crystal	space group	system	theory	result
AgScThS4	Imma	(130) surface, from the bulk band edges	ML-r²SCAN	ionization potential 5.72 eV
YSBr(001)	Pmmn	-	ML-r2SCAN+rVV10	ionization potential 7.21 eV
Sc6TiIr intermetallic	P4/mmm	-	ML-r²SCAN	plasma frequency 1.93 eV
lanthanum zinc oxide LaZnO	P4/nmm	(101) slab	ML-r²SCAN	surface energy 0.68 J/m²